a F4̄3m ScPtSb (110)/Ima2 Ca₂Ga₂O₅ (010) heterostructure was studied in ML-r2SCAN+rVV10 with HSE06 band edges, where its valence band step from Ca₂Ga₂O₅ to ScPtSb equals 3.36 eV.
Within ML-r2SCAN+rVV10 with HSE06 band edges, R-3m Ca2PI(0001) on F-43m GaN(110) is found to have a valence band step from GaN to Ca₂PI of 0.47 eV.
R-3m RbTbSe2(10-11) on I4/mmm Rb2CaH4(001) was studied in ML-r2SCAN+rVV10 with HSE06 band edges (remark: 4f levels left out), where its valence band step from Rb₂CaH₄ to RbTbSe₂ equals 0.01 eV.
Pnnm OsP2(101) on P63mc ZnO(11-20) was studied in ML-r2SCAN+rVV10 with HSE06 band edges, where its valence band step from ZnO to OsP₂ equals 2.02 eV.